Compound; Symmetry; Method; Remark; Highest optical phonon frequency at Γ [cm⁻¹]
monoclinic NbScCa2O6; #11; ML-DFT-r2SCAN; without LO-TO splitting; 820
Na3VSe3S; R3m; ML-r²SCAN+rVV10; without LO-TO splitting; 447
monoclinic GaInPb2Te5; #8; ML-DFT-r2SCAN; without LO-TO splitting; 213
tetragonal Sn2Ga2VBa2O11; #100; ML-r²SCAN+U; without LO-TO splitting; 826
Na3Sc3TeS8; R-3m; ML-DFT-r2SCAN; without LO-TO splitting; 330
orthorhombic Mg5La4Ge6; #36; ML-DFT-r2SCAN; without LO-TO splitting; 285
BaCr2(P2O7)2; C2/c; ML-r²SCAN+U; without LO-TO splitting; 1264
monoclinic Sn3GeO5; #12; ML-DFT-r2SCAN; without LO-TO splitting; 742
TcGeTeO6; P-31c; ML-r²SCAN+U; without LO-TO splitting; 724
orthorhombic Be2HgO3; #44; ML-DFT-r2SCAN; without LO-TO splitting; 796
monoclinic Pb11MgCa3K2S18; #12; ML-r²SCAN+rVV10; without LO-TO splitting; 291
monoclinic Cu3InCrTl3O4; #3; ML-r²SCAN+U; without LO-TO splitting; 634